According to ML-DFT-r2SCAN, TaPd9Zn2 (space group P4/mmm) has an estimated energy gap of 0.00 eV. At the ML-vdW-DF-cx level, H$_{10}$C$_{19}$S$_3$N$_2$O$_2$ (space group P2$_1$/m, monoclinic) shows an estimated energy gap of 0.80 eV.